Surrogate-model predictions

| compound | space group | system | theory | remark | result |
|---|---|---|---|---|---|
| zinc-blende SiGe | F-43m | Lu on Si's site next to a vacancy of Ge, an ordered alloy | ML-estimated HSE06 | shallow levels aren't counted | transition level above valence band (+1/0) 0.09 eV |
| bixbyite In$_2$O$_3$ | Ia$\bar{3}$, No. 206 | complex of a molybdenum dopant on an indium site and potassium at an interstitial site | ML-HSE06 | shallow levels aren't counted | transition level above valence band (+3/+2) 1.97 eV |
| low quartz (O$_2$Si) | - | complex of a boron dopant on a silicon site and a lithium dopant on a silicon site | ML-HSE06 | - | binding energy (positive if they attract) (B_Si(0) + Li_Si(+1) → B_Si–Li_Si(+1)) 1.93 eV |
| BN | F-43m | Ba on B's site next to C on N's site | ML-predicted HSE06 | shallow levels aren't counted | transition level below conduction band (+2/+1) 5.1 eV |
| GaP | F-43m | Hf migration by the interstitial mechanism, zinc-blende, charge +4 | ML-HSE06 | - | migration barrier 2.33 eV |
| rutile O$_2$Sn | P4$_2$/mnm, No. 136 | complex of a cadmium dopant on a tin site and a sulfur dopant on an oxygen site | estimated HSE06 | - | binding energy (positive if they attract) (Cd_Sn(-2) + S_O(0) → Cd_Sn–S_O(-2)) 0.55 eV |
| quartz-type GeO$_2$ | - | complex of a chlorine dopant on an oxygen site and a scandium dopant on a germanium site | surrogate HSE06 | - | binding energy (positive if they attract) (between neutral defects) 4.92 eV |
| anatase O$_2$Ti | I4$_1$/amd, No. 141 | complex of a magnesium dopant on a titanium site and a phosphorus dopant on an oxygen site | ML-HSE06 | - | binding energy (positive if they attract) (Fermi level at the conduction band's bottom) -0.32 eV |
| wurtzite ZnO | P63mc | Ga on Zn's site next to interstitial Cr | surrogate HSE06 | shallow levels aren't counted | transition level above valence band (+3/+2) 0.97 eV |
| SiC | F-43m | Ru migration by the interstitial mechanism, 3C, charge +4 | ML-predicted r2SCAN | - | migration barrier 3.37 eV |
| theta-Al$_2$O$_3$ | - | complex of an iron dopant on an aluminum site and a titanium dopant on an aluminum site | estimated HSE06 | - | binding energy (positive if they attract) (Fe_Al(-1) + Ti_Al(0) → Fe_Al–Ti_Al(-1)) 0.26 eV |
| β-Ga$_2$O$_3$ | - | complex of a fluorine dopant on an oxygen site and a molybdenum dopant on a gallium site | estimated HSE06 | - | binding energy (positive if they attract) (Fermi level at the conduction band's bottom) 0.07 eV |
| CdTe | F-43m | Ru migration by the interstitial mechanism, zinc-blende, charge +1 | ML-r2SCAN | - | migration barrier 0.66 eV |
| GaSb-I | - | complex of a carbon dopant on a gallium site and a native gallium interstitial | estimated HSE06 | - | binding energy (positive if they attract) (between neutral defects) 1.86 eV |
| tetragonal OSn | P4/nmm, No. 129 | interstitial tellurium diffusion, q = +2 | ML-r2SCAN | - | migration barrier 0.93 eV |
| wurtzite GaN | - | complex of a vacancy on the gallium sublattice and lithium at an interstitial site | surrogate HSE06 | - | binding energy (positive if they attract) (v_Ga(-1) + Li_i(+1) → v_Ga–Li_i(0)) 1.84 eV |
| zinc-blende InP | F-43m | Sn on In's site next to Y on In's site | surrogate HSE06 | - | binding energy (positive if they attract) (Sn_In(+1) + Y_In(0) → Sn_In–Y_In(+1)) 0 eV |
| cubic BAs | F-43m | Li on B's site next to Na on B's site | estimated HSE06 | shallow levels aren't counted | transition level above valence band (+1/0) 0.09 eV |
| GaInO$_4$Zn | P2/m, No. 10 | complex of a beryllium dopant on a zinc site and a nitrogen dopant on an oxygen site, long-range-ordered alloy | ML-HSE06 | - | binding energy (positive if they attract) (between neutral defects) -0.01 eV |
| c-Si | - | complex of substitutional arsenic and iron at an interstitial site | ML-predicted HSE06 | - | binding energy (positive if they attract) (As_Si(+1) + Fe_i(0) → As_Si–Fe_i(+1)) -0.01 eV |
| monoclinic O$_2$Zr | P2$_1$/c, No. 14 | complex of an arsenic dopant on a zirconium site and vanadium at an interstitial site | estimated HSE06 | - | binding energy (positive if they attract) (between neutral defects) 2.54 eV |
| diamond-cubic C | Fd$\bar{3}$m, No. 227 | diffusion of carbon-site gallium via carbon vacancies, q = -1 | estimated HSE06 | - | migration barrier 9.14 eV |
| monoclinic HfO2 | P21/c | vacancy of Hf next to interstitial Ni | ML-HSE06 | shallow levels aren't counted | transition level above valence band (-3/-4) 4.63 eV |
| wurtzite AlN | - | complex of a manganese dopant on an aluminum site and cobalt at an interstitial site | surrogate HSE06 | - | binding energy (positive if they attract) (between neutral defects) 3.42 eV |